Estimates from a network trained on simulations for real and hypothetical materials (not simulated directly)

compound, space group, system, method, remark, result
Zn3Cd3In2Ga2S12, "P2/m, monoclinic", -, ML-r2SCAN + SOC, -, conduction-band spin splitting Δ_c 0.0 meV
CuTe, P63mc, "interstitial Cu, in the growth that favours it most", ML-r2SCAN+rVV10 with HSE06 band edges, further charges may be stable, formation energy at the VBM for charge state 0 1.08 eV